W (Im-3m), dilute Sr solute / ML-r2SCAN / heat of solution from its element: 6.27 eV
junction between NaNbO₃ and KTaₓNb₁₋ₓO₃ (x = 0.5) on a (001) Ba₀.₅Ca₀.₅SnO₃ substrate / an ML model of a dielectric-dependent hybrid + spin-orbit coupling (remark: this method failed a lab check) / electron barrier from the first layer into the second: 0.04 eV
La₂CoScO₆ (Fm3̄m) / ML-r²SCAN+U / hole mass: 4.1 m_e
NaPdF₅ (C2/c) / ML-r2SCAN / mean electron effective mass: 2.06 m_e
Cs₃RbAu₄ (P6₃/mmc) / ML-r²SCAN+rVV10 / bulk modulus: 14.1 GPa
Sn₂GeAs₄ (P4̄2c) / ML-r²SCAN+rVV10 / mean electron effective mass: 0.209 m_e
Nb₂PdNiSn₂ (I4̄2d) / ML-r2SCAN / static dielectric constant: 32.2
Ga₁₃Sb₆Se₅₅S₂₆ glass / an ML model of a learned potential / density: 3.95 g/cm³
CaBe₂Si₂O₇ (Pmn2₁), interstitial O / ML-r²SCAN with HSE06 band edges (remark: further charges may be stable) / transition level above valence band (0/-1): 3.23 eV
SrScGaP₂N (Pbca) / ML-r2SCAN / formation energy: -1.13 eV/atom
rhombohedral Y₆WO₁₂ (112̄0)/rhombohedral GeSb₂Te₄ (0001) interface / ML-r²SCAN+rVV10 (remark: this method failed a lab check) / work of separation: 0.41 J/m²
La3YZr2Ti2O14 (P-1), temperature: 300 / ML-r2SCAN / mean lattice thermal conductivity with one isotope of each element at 300 K by the Boltzmann equation in r2SCAN: 2.23 W/(m K)
CoIr2Ge2 (Cm) / ML-r2SCAN / predicted band gap: 0.00 eV
cubic HfMo₂ (100)/hexagonal Ti₃Al (0001) interface / ML-r²SCAN+rVV10 (remark: this method failed a lab check) / work of separation: 4.53 J/m²
TcOI₂ (Pm3̄m) / ML-r²SCAN+rVV10 / shear modulus: 33.3 GPa
Ba2SnO4 (I4/mmm), Ba and Sn on each other's sites, charge: 0 / ML-r2SCAN / energy to exchange two nearby atoms: 6.67 eV
K₂Ti₄O₉ (P3̄c1), O vacancy / ML-r²SCAN+rVV10 with HSE06 band edges (remark: further charges may be stable) / transition level above valence band (0/-1): 4.22 eV
I4/mmm Dy2O2Te(103) on Fd-3m Ge(100) / ML-r²SCAN+rVV10 (remark: this method failed a lab check) / work of separation: 1.08 J/m²
Hf₆Ni₂O (Fm3̄m) / ML-r2SCAN / shear modulus: 54 GPa
FeZr(BO3)2 (I4), at 300 K / ML-r²SCAN+U / isotopically pure lattice thermal conductivity: 7.0 W/(m K)
amorphous SiO₂/HfO₂ interface modified by an oxide layer of 75 at.% Cs and 25 at.% Tl on a cation basis / ML-r2SCAN (remark: a learned potential made the glass; this method failed a lab check; the HfO2 is largely crystalline) / threshold shift: -2.006 V
SrMg2Ga (Cmcm) / ML-r2SCAN / bulk modulus: 34.2 GPa
MgCO₃ (R3̄c), F-for-O substitution / ML-DD-RSH-CAM (remark: further charges may be stable) / transition level above valence band (0/-1): 7.24 eV
TaAg5Si4 (P4/mmm) / ML-r2SCAN / shear modulus: 36.4 GPa